Machine-learning estimates, not calculations

Within ML-predicted HSE06, the Ga_Sb substitutional defect and one Co atom in an interstitial position on neighbouring sites in zinc-blende GaSb is found to have a complex binding energy for total charge 0 of 0.64 eV. An In atom occupying a Zn site next to interstitial O in wurtzite ZnO was studied in ML-predicted HSE06, where its binding energy associated with In_Zn(+1) + O_i(0) + e⁻ → In_Zn–O_i(0) equals 0.01 eV. Within ML-estimated HSE06, Ga substituting for In as a nearest neighbour of an extra Cu atom between lattice sites in bixbyite In2O3 is found to have a binding energy (positive if they attract) (Fermi level at the conduction band's bottom) of 0.39 eV. Within ML-predicted HSE06, Nb on Hf's site next to Re on Hf's site in monoclinic HfO2 is found to have a binding energy, neutral complex from neutral partners of 0.13 eV. Within ML-HSE06, the Li_Ga substitutional defect and Cu at an interstitial site on neighbouring sites in wurtzite GaN (space group P63mc) is found to have a binding energy of the +1 complex of 2.89 eV. Within ML-predicted HSE06, Be on Ge's site next to interstitial F in germanium is found to have a binding energy (positive if they attract) (Be_Ge(-2) + F_i(+1) → Be_Ge–F_i(-1)) of 1.25 eV. Within ML-HSE06, a single Ga atom replacing Si as a nearest neighbour of a single Ga atom replacing Si in 3C-SiC is found to have a binding energy (positive if they attract) (Ga_Si(-1) + Ga_Si(0) → Ga_Si–Ga_Si(-1)) of 0.12 eV. Within estimated HSE06, Ge at a Mg site next to Sc in place of one Mg atom in rock-salt MgO is found to have a binding energy for Ge_Mg(+2) + Sc_Mg(+1) → Ge_Mg–Sc_Mg(+3) of -0.77 eV. A vacancy of Ga next to a vacancy of Ga in crystalline InGaZnO4, with Ga and Zn ordered in rows was studied in ML-HSE06, where its binding energy (positive if they attract) (between neutral defects) equals 1.19 eV. A complex of substitutional Pd on the C sublattice and a Si atom occupying a C site in diamond was studied in estimated HSE06, where its binding energy (positive if they attract) (Fermi level at the valence band's top) equals 0.31 eV. A complex of a single Mn interstitial and the P_O substitutional defect at nearest-neighbour separation in θ-Al2O3 was studied in surrogate HSE06, where its energy lowering upon pairing, P_O(+2) + Mn_i(+2) → P_O–Mn_i(+4) equals -0.17 eV. An interstitial vanadium atom complexed with a Hf-on-Zr substitution in monoclinic ZrO2 (space group P2_1/c) was studied in surrogate DFT-HSE06, where its binding energy (positive if they attract) (Hf_Zr(0) + vanadium_i(+2) → Hf_Zr–vanadium_i(+2)) equals 0.02 eV. Within ML-predicted HSE06, the V_As-N_i pair in CuAu-I ordered InGaAs2 (space group P-4m2) (an ordered alloy) is found to have a binding energy of the pair in charge state +1 of 1.59 eV. Within ML-HSE06, C at an interstitial site adjacent to one Zn atom in place of a host Ce atom in ceria (CeO2) is found to have a fixed-charge binding energy (q = +2) of 2.87 eV. Within ML-HSE06, the nearest-neighbour configuration of the H interstitial and a single P atom replacing Si in diamond cubic Si (space group Fd-3m) is found to have a binding energy at E_F = the valence band's top of -0.48 eV. Within estimated HSE06, the 1NN complex of the Re_Ga substitutional defect with Cl on the O sublattice in β-Ga2O3 is found to have a complex binding energy for total charge +3 of -1.11 eV. Within ML-predicted HSE06, Ag on the Ga sublattice next to one C atom in an interstitial position in zinc-blende GaAs is found to have a complex binding energy, Ag_Ga(-1) + C_i(0) → Ag_Ga–C_i(-1) of 0.82 eV. Carbon in place of one boron atom next to indium replacing a boron atom in BN (space group F-43m) was studied in estimated HSE06, where its neutral complex dissociation energy equals 0.48 eV. The Hf_Y-Zn_Y complex in cubic Y2O3 (space group Ia-3) was studied in surrogate HSE06, where its defect-pair binding energy for Hf_Y(+1) + Zn_Y(-1) → Hf_Y–Zn_Y(0) equals 0.5 eV. A Mo atom occupying a Ga site next to a Sc atom occupying a Ga site in zinc-blende GaP (space group F-43m) was studied in ML-predicted HSE06, where its fixed-charge binding energy for Mo_Ga(+1) + Sc_Ga(0) → Mo_Ga–Sc_Ga(+1) equals 0.13 eV. Within ML-HSE06, a vacant Zn site next to K occupying one Zn site in zinc-blende ZnS (space group F-43m) is found to have a binding energy evaluated at the valence band's top of 1.77 eV. The Al vacancy and a single Li interstitial on neighbouring sites in wurtzite AlN was studied in ML-HSE06, where its energy lowering upon pairing, v_Al(-2) + Li_i(+1) → v_Al–Li_i(-1) equals 3.2 eV. Substitutional Lu on the Al sublattice beside I at an O site in rhombohedral perovskite LaAlO3 was studied in ML-estimated HSE06, where its binding energy evaluated at mid-gap equals 0.28 eV. Silver in place of one silicon atom paired with substitutional nitrogen on the oxygen sublattice in α-quartz SiO2 was studied in ML-HSE06, where its binding energy when E_F lies at the conduction band's bottom equals -2.14 eV.